BOF (R-3m, #166)
functional: ML-DD-r²SCANH with spin-orbit coupling
predicted band gap: 11.26 eV

melt-quenched amorphous Ge–As–Sb–Se (16 at.% Ge, 5 at.% As, 18 at.% Sb and 61 at.% Se)
functional: ML-HSE06
remark: a learned potential made the glass
predicted gap without tail states: 2.18 eV

SnF3(111) [Fm-3m]/NaInSe2(01-12) [R-3m]
functional: ML-r²SCAN+rVV10 with HSE06 band edges
valence offset (film less substrate): -1.08 eV

KAgZrS3 (Cmcm), K vacancy
functional: ML-DD-RSH-CAM
remark: further charges may be stable
transition level above valence band (0/-1): 0.00 eV

Ba6Gd3Sc9V8O44 (110) (Ia-3, #206)
functional: ML-r²SCAN
ionization potential: 5.77 eV

Zr2InN(0001) [P63/mmc] on a platinum diselenide (0001) [P-3m1] substrate
functional: ML-r²SCAN+rVV10
remark: this method failed a lab check
work of separation: 2.70 J/m²

ScAl3O6 (20-25) (R3, #146), from the bulk band edges
functional: ML-HSE06
ionization potential: 7.96 eV

LaIn3V2O8(OH)2 (R-3m, #166)
functional: ML-r²SCAN+U
remark: without LO-TO splitting
top optical phonon: 3114 cm⁻¹

LaTlO3 (110) (I212121, #24)
functional: ML-r²SCAN
surface energy: 0.75 J/m²

CaF2 (Fm-3m), O on F's site
functional: ML-r²SCAN with HSE06 band edges
remark: further charges may be stable
transition level above valence band (+1/0): 1.89 eV

La6As2SSe3 (C2/m, #12)
functional: ML-r²SCAN+rVV10
bulk modulus: 76 GPa

GaAlSb2 (P-4m2, #115), substitutional Sn on the Sb site
functional: ML-r²SCAN+rVV10 with HSE06 band edges
remark: further charges may be stable
transition level above valence band (0/-1): 0.04 eV

ruthenium diarsenide (101) [Pnnm]/manganese(II) fluoride (100) [P42/mnm]
functional: ML-r²SCAN+rVV10 with HSE06 band edges
valence offset (film less substrate): 1.94 eV

Ir5Co9MgGe5 (010) (Imm2, #44)
functional: an ML model of the study of adsorption in HSE06 (starting from r²SCAN's structures)
adsorption energy of O by HSE06: 0.17 eV

GdBeO2Br (P4mm)
functional: ML-r²SCAN+rVV10
energy of formation: -3.01 eV per atom

Rh6Sn7La7 (11-20) (R3m, #160)
functional: an ML model of the study of adsorption in HSE06+D4 (starting from r²SCAN's structures)
adsorption energy of H by HSE06+D4: -0.78 eV

GaSnSbSe (R3m, #160)
functional: ML-r²SCAN+rVV10
bulk modulus: 29.8 GPa

C17H12I2N2O2 (C2/m, #12)
functional: ML-HSE06
predicted band gap: 3.23 eV

Ba3ThS7 (100) (Imm2, #44)
functional: ML-r²SCAN+rVV10
ionization potential: 4.62 eV

tantalum nitride (10-10) [P-62m] on a germanium dioxide (101) [P42/mnm] substrate
functional: ML-r²SCAN+rVV10
remark: this method failed a lab check
work of separation: 3.73 J/m²

CoFeSe2 (P-42m, #111), at 300 K
functional: ML-r²SCAN
isotopically pure lattice thermal conductivity: 8.4 W/(m K)

Ni3VRu4 (310) (Im-3m, #229)
functional: ML-r²SCAN
surface energy: 2.71 J/m²

zirconium disulfide monolayer supported on vanadium disulfide
functional: ML-r²SCAN+rVV10
unrelaxed work of separation: 0.25 J/m²

Ta2Ge2Te2O15 (C2, #5)
functional: ML-r²SCAN, without spin-orbit coupling, over all directions
mean electron mass: 0.67 electron masses